These calculated values have been blurred a little, so none is exact.

Approximate r2SCAN (0/2-) thermodynamic transition level above the valence band edge for a La dopant on a Zr site paired with an Y dopant on a Zr site in HfZrO4 (Pc, No. 7, chemically ordered alloy): 0.58 eV.
Approximate r2SCAN | a P dopant on a Si site paired with an O vacancy defect in hafnon (HfSiO4) | (1-/3-) thermodynamic transition level above the valence band edge | 4.63 eV
The approximate PBE0 (0/2-) thermodynamic transition level above the valence band edge for a La dopant on a Zr site paired with a La dopant on a Zr site in HfZrO4 (Pc, No. 7, chemically ordered alloy) (remark: La_Zr–La_Zr(0) has rearranged away from the named sites; the host may rearrange around La_Zr–La_Zr(0)) is about 1.7 eV.
In the approximate HSE06 description of a La dopant on a Ca site paired with an Y dopant on a Ca site in fluorite CaF2 (remark: the host may rearrange around La_Ca–Y_Ca(0)), the (1+/0) thermodynamic transition level above the valence band edge is about 7.82 eV.
Entry for an In dopant on a Ga site paired with a Ga vacancy defect in wurtzite GaN (P6_3mc, No. 186) (remark: In_Ga–v_Ga can rearrange into a lower defect): approximate HSE06 (0/1-) thermodynamic transition level above the valence band edge = 0.70 eV.
Within the approximate r2SCAN approximation, the (2-/4-) thermodynamic transition level above the valence band edge for a Ga dopant on a Hf site paired with a Sc dopant on a Hf site in HfZrO4 (Pc, No. 7, chemically ordered alloy) (remark: Ga_Hf–Sc_Hf(-4) can rearrange into a lower defect; some electrons of Ga_Hf–Sc_Hf(-4) may be the host's own; the host may rearrange around Ga_Hf–Sc_Hf(-4)) takes the value 4.43 eV.
Modelling a substitutional B atom paired with a H interstitial defect in diamond (C) with approximate HSE06, one finds that the (0/1-) thermodynamic transition level above the valence band edge is about 4.40 eV.
